SrGd3Bi3Te6IrO8 [P-1, triclinic] | ML-r²SCAN shifted to the HSE06 gap | optical birefringence at 589 nm 0.89
BaGeCr2O8 [P1, triclinic] | ML-r²SCAN+U shifted to the HSE06 gap | optical birefringence at 589 nm 0.240
Ba2Ca2Bi2S [I4/mmm, tetragonal] | ML-r²SCAN+rVV10 shifted to the HSE06 gap | optical birefringence at 589 nm 0.33
K2Sc2Si3O10 [Fdd2] | ML-r²SCAN shifted to the HSE06 gap | optical birefringence at 589 nm 0.0233
C20H14ClNO4 [P-1, triclinic] | ML-r²SCAN+rVV10 shifted to the HSE06 gap | optical birefringence at 589 nm 0.62
K3Sc2CoO6 [P21] | ML-r²SCAN shifted to the HSE06 gap | optical birefringence at 589 nm 0.154
Sr2Mn2SnO8 [C2/m, monoclinic] | ML-r²SCAN+U shifted to the HSE06 gap | optical birefringence at 589 nm 0.182
ZnPtO3 [Pnma, orthorhombic] | ML-r²SCAN shifted to the HSE06 gap | optical birefringence at 589 nm 0.110
Rb4Mg3F10 [Cmce, orthorhombic] | ML-r²SCAN shifted to the HSE06 gap | optical birefringence at 589 nm 0.0019
Sr2PoTe [P4/nmm, tetragonal] | ML-r²SCAN shifted to the HSE06 gap | optical birefringence at 589 nm 0.0042
Cs2UP2O9 [Pmmn] | ML-r²SCAN shifted to the HSE06 gap | optical birefringence at 589 nm 0.046
LiAuTiO4 [Imma, orthorhombic] | ML-r²SCAN shifted to the HSE06 gap | optical birefringence at 589 nm 0.33